Estimated by a model fitted to DFT

formula, symmetry, system, theory, remark, result
diamond cubic silicon, -, pair made of Li in an interstitial position and Cu in an interstitial position (Li_i–Cu_i), ML-hybrid DFT (HSE06), shallow levels aren't counted, (+2/+1) charge transition level above the VBM 0.6 eV
monoclinic hafnium oxide, P2_1/c, pair made of Cu in an interstitial position and substitutional Si on the O site (Cu_i–Si_O), ML-estimated hybrid DFT (HSE06), shallow levels aren't counted, (0/-1) charge transition level above the VBM 3.13 eV
4H-silicon carbide, P6_3mc, pair made of Fe in an interstitial position and substitutional Sn on the C site (Fe_i–Sn_C), ML-hybrid DFT (HSE06), shallow levels aren't counted, (+1/0) charge transition level above the VBM 2.15 eV
wurtzite aluminum nitride, P6_3mc, pair made of substitutional Fe on the Al site and substitutional As on the N site (Fe_Al–As_N), estimated hybrid DFT (HSE06), shallow levels aren't counted, (+3/+2) charge transition level above the VBM 0.41 eV